Machine-learning estimates, not calculations

4H-SiC, pair made of a B-on-Si substitution and a F interstitial defect (B_Si–F_i) | surrogate HSE | Eb for EF at the CBM (energy released on pairing): -0.52 eV
β-Ga2O3 (No. 12), pair made of an O vacancy defect and a Co interstitial defect (v_O–Co_i) | ML-HSE | Eb for v_O^{+2} + Co_i^{+2} → (v_O–Co_i)^{+4} (energy released on pairing): -1.26 eV
cubic In2O3, pair made of a N-on-O substitution and a vanadium interstitial defect | estimated HSE | Eb for Fermi level at the host's own trapped hole's level (energy released on pairing): -3.28 eV
zinc blende AlAs, pair made of a Ti-on-Al substitution and a H interstitial defect (Ti_Al–H_i) | surrogate HSE | Eb for neutral defects (energy released on pairing): 1.49 eV